## Ag₃TeSe₃Br (R3m, #160)
ML-r2SCAN+rVV10 results
hole mass: 0.8 m_e

## YSbSe₄ (P2₁/c, #14)
ML-r2SCAN+rVV10 results
hole mass: 0.8 m_e

## KO4Li4Cl (Pbca)
ML-r2SCAN results
hole mass: 6 m_e

## LiCuF6 (P-31c)
ML-r2SCAN results
hole mass: 8 m_e